Machine-learning estimates for real and hypothetical materials:

We ran ML-r2SCAN+rVV10 on AlBiNbOx glass (Al:Bi:Nb = 69:28:3) (remark: a learned potential made the glass) and found that its mean cation coordination number is 4.76.

We ran ML-r2SCAN+rVV10 on SiWOx glass (Si:W = 85:15) (remark: a learned potential made the glass) and found that its mean cation coordination number is 4.18.

We ran ML-r2SCAN+rVV10 on aluminum boron scandium oxide glass (B/(Al+B+Sc) = 0.23, Sc/(Al+B+Sc) = 0.14) (remark: a learned potential made the glass) and found that its mean cation coordination number is 4.45.

When amorphous Al81Sb19 oxynitride with 20% N is calculated with ML-r2SCAN+rVV10 (remark: a learned potential made the glass), the mean cation coordination number is 4.57.